Surrogate-model predictions

With ML-predicted r2SCAN+rVV10, we obtain for P4/nmm InBi(102) on P63/mmc Ru(0001) a separation work of 2.43 J/m^2. With ML-predicted r2SCAN+rVV10, we obtain for AgScO$_{2}$ (01-12) covered by Ca$_{2}$SnO$_{4}$ (101) a separation work of 1.25 J/m^2. With ML-predicted r2SCAN+rVV10, we obtain for the delafossite-structured PtCoO$_{2}$ (11−20)/Ag (001) interface (remark: this method has passed no lab check, and failed one on pairs that react) an ideal work of separation (W$_{sep}$) of 1.79 J/m^2. Calculations on Nb (111) covered by NbP (103) with ML-predicted r2SCAN+rVV10 yield a separation work of 3.72 J/m^2. With ML-predicted r2SCAN+rVV10, we obtain for cubic LaPb3 (111) on top of cubic K2PtCl6 (111) (remark: this method failed a lab check: work of separation) a separation work of 0.78 J/m^2. With ML-predicted r2SCAN+rVV10, we obtain for Fm-3m Rh(100) on Fdd2 Y3Ge5(001) a separation work of 3.96 J/m^2. Calculations on Sb$_{2}$S$_{3}$ (100) covered by NiS (11-20) with ML-predicted r2SCAN+rVV10 (remark: this method failed a lab check: work of separation) yield a separation work of 0.39 J/m^2. Calculations on Ba$_{2}$Bi$_{2}$O$_{5}$ (100) covered by Cu (100) with ML-predicted r2SCAN+rVV10 (remark: this method failed a lab check: work of separation) yield a separation work of 1.02 J/m^2. Calculations on InGaSb$_{2}$ (100) [zincblende (110)] covered by ZnF$_{2}$ (100) with ML-predicted r2SCAN+rVV10 yield a separation work of 0.37 J/m^2. Calculations on K$_{2}$O (111) covered by SiGe (110) with ML-predicted r2SCAN+rVV10 yield a separation work of 0.46 J/m^2. With ML-predicted r2SCAN+rVV10, we obtain for MnPd (110) covered by Pt (110) a separation work of 4.2 J/m^2. Calculations on PrCd (111) covered by NbRh$_{3}$ (111) with ML-predicted r2SCAN+rVV10 yield a separation work of 3.36 J/m^2. With ML-predicted r2SCAN+rVV10, we obtain for cubic GeTe (111) covered by Ta$_{2}$Si (112) (remark: this method failed a lab check: work of separation) a separation work of 2.54 J/m^2. With ML-predicted r2SCAN+rVV10, we obtain for Nb$_{5}$Ge$_{3}$ (110) covered by Mo$_{3}$Si (100) a separation work of 4.61 J/m^2. Calculations on the ruthenium diboride-structured RuB$_{2}$ (210)/Ce (111) interface with ML-predicted r2SCAN+rVV10 (remark: this method has passed no lab check, and failed one on pairs that react) yield an ideal work of separation (W$_{sep}$) of 3.69 J/m^2. With ML-predicted r2SCAN+rVV10, we obtain for ZnGa$_{2}$O$_{4}$ (100) covered by YPt$_{3}$ (100) (remark: this method failed a lab check: work of separation) a separation work of 2.47 J/m^2. With ML-predicted r2SCAN+rVV10, we obtain for Ca$_{2}$Al$_{2}$O$_{5}$ (010) covered by LiPb (01-12) (remark: this method failed a lab check: work of separation) a separation work of 1.3 J/m^2. Calculations on SrRuO$_{3}$ (010) covered by Hf$_{3}$Ge (100) with ML-predicted r2SCAN+rVV10 yield a separation work of 5.28 J/m^2. Calculations on LaCd (100) covered by Tb (10-10) with ML-predicted r2SCAN+rVV10 yield a separation work of 1.92 J/m^2. Calculations on Cmcm NiB(111) on Fm-3m ThN(111) with ML-predicted r2SCAN+rVV10 yield a separation work of 3.82 J/m^2. Calculations on Zr$_{3}$Si (100) covered by TiIr$_{3}$ (100) with ML-predicted r2SCAN+rVV10 yield a separation work of 5.44 J/m^2. Calculations on Ti$_{3}$B$_{4}$ (001) covered by NiS (11-20) with ML-predicted r2SCAN+rVV10 yield a separation work of 3 J/m^2. With ML-predicted r2SCAN+rVV10, we obtain for LuPd (100) covered by PrMg (110) a separation work of 2.39 J/m^2. Calculations on NbP (101) covered by BaNbO$_{3}$ (100) with ML-predicted r2SCAN+rVV10 yield a separation work of 2.08 J/m^2.